LaLu0.75Al0.25O3/KTaO3 on a (001) PrScO3 substrate | an ML model of a dielectric-dependent hybrid + spin-orbit coupling (remark: this method failed a lab check) | valence band offset Ev(LaAl0.25Lu0.75O3) − Ev(KTaO3): 0.40 eV
PbSnO3/SrHf0.25Sn0.75O3 on K0.5Ag0.5Nb0.75Sb0.25O3(001) | an ML model of a dielectric-dependent hybrid + spin-orbit coupling (remark: this method failed a lab check) | valence band offset Ev(PbSnO3) − Ev(SrHf0.25Sn0.75O3): 1.15 eV
β-Ga0.75Al1.25O3/β-Al0.5In0.25Ga1.25O3 on a (−201) β-Al1.5Ga0.5O3 substrate | an ML model of a dielectric-dependent hybrid + spin-orbit coupling (remark: this method failed a lab check) | valence band offset Ev(β-Al1.25Ga0.75O3) − Ev(β-Al0.5In0.25Ga1.25O3): -0.53 eV
PbHfO3/Ba0.5Sr0.5Sn0.75Ge0.25O3 on a (001) KNbO3 substrate | an ML model of a dielectric-dependent hybrid + spin-orbit coupling (remark: this method failed a lab check) | valence band offset Ev(PbHfO3) − Ev(Ba0.5Sr0.5Sn0.75Ge0.25O3): 1.17 eV
β-ScBiO3/β-Lu0.25Sc0.25Ga1.5O3 on β-Al0.25In0.25Ga1.5O3(001) | an ML model of a dielectric-dependent hybrid + spin-orbit coupling (remark: this method failed a lab check) | valence band offset Ev(β-ScBiO3) − Ev(β-Lu0.25Sc0.25Ga1.5O3): 0.88 eV
β-Ga1.75In0.25O3/β-AlGaO3 on a (−201) β-Al0.5In0.25Ga1.25O3 substrate | an ML model of a dielectric-dependent hybrid + spin-orbit coupling (remark: this method failed a lab check) | valence band offset Ev(β-In0.25Ga1.75O3) − Ev(β-AlGaO3): 0.27 eV
β-Ga1.75In0.25O3/β-In0.5Al1.5O3 on a (001) β-Ga2O3 substrate | an ML model of a dielectric-dependent hybrid + spin-orbit coupling (remark: this method failed a lab check) | valence band offset Ev(β-In0.25Ga1.75O3) − Ev(β-Al1.5In0.5O3): 0.28 eV
Ag0.5K0.5TaO3/Sr0.5Ba0.5TiO3 on a (001) SrTiO3 substrate | an ML model of a dielectric-dependent hybrid + spin-orbit coupling (remark: this method failed a lab check) | valence band offset Ev(K0.5Ag0.5TaO3) − Ev(Ba0.5Sr0.5TiO3): -0.05 eV
β-Al1.25In0.5Ga0.25O3/β-Ga0.75Al1.25O3 on a (001) β-In0.5Ga1.5O3 substrate | an ML model of a dielectric-dependent hybrid + spin-orbit coupling (remark: this method failed a lab check) | valence band offset Ev(β-Al1.25In0.5Ga0.25O3) − Ev(β-Al1.25Ga0.75O3): 0.01 eV
β-Al0.5In0.25Ga1.25O3/β-Al1.5In0.25Ga0.25O3 on a (001) β-Al0.75Ga1.25O3 substrate | an ML model of a dielectric-dependent hybrid + spin-orbit coupling (remark: this method failed a lab check) | valence band offset Ev(β-Al0.5In0.25Ga1.25O3) − Ev(β-Al1.5In0.25Ga0.25O3): 0.37 eV
β-AlIn0.25Ga0.75O3/β-Ga2O3 on β-Al0.75Ga1.25O3(−201) | an ML model of a dielectric-dependent hybrid + spin-orbit coupling (remark: this method failed a lab check) | valence band offset Ev(β-AlIn0.25Ga0.75O3) − Ev(β-Ga2O3): -0.01 eV
SrSnO3/LaScO3 on a (001) Ca0.5Pb0.5Hf0.25Sn0.75O3 substrate | an ML model of a dielectric-dependent hybrid + spin-orbit coupling (remark: this method failed a lab check) | valence band offset Ev(SrSnO3) − Ev(LaScO3): -0.71 eV
SrSnO3/CaHfO3 on Sr0.5Pb0.5Hf0.25Ti0.75O3(001) | an ML model of a dielectric-dependent hybrid + spin-orbit coupling (remark: this method failed a lab check) | valence band offset Ev(SrSnO3) − Ev(CaHfO3): -0.39 eV
KTaO3/SrZr0.25Ti0.75O3 on AgNbO3(001) | an ML model of a dielectric-dependent hybrid + spin-orbit coupling (remark: this method failed a lab check) | valence band offset Ev(KTaO3) − Ev(SrZr0.25Ti0.75O3): -0.20 eV
KTaO3/PbTi0.5Hf0.5O3 on a (001) K0.5Na0.5Nb0.5Sb0.5O3 substrate | an ML model of a dielectric-dependent hybrid + spin-orbit coupling (remark: this method failed a lab check) | valence band offset Ev(KTaO3) − Ev(PbHf0.5Ti0.5O3): -1.17 eV
Ca0.5Ba0.5HfO3/Pb0.5Sr0.5SnO3 on a (001) SrSnO3 substrate | an ML model of a dielectric-dependent hybrid + spin-orbit coupling (remark: this method failed a lab check) | valence band offset Ev(Ba0.5Ca0.5HfO3) − Ev(Sr0.5Pb0.5SnO3): -0.90 eV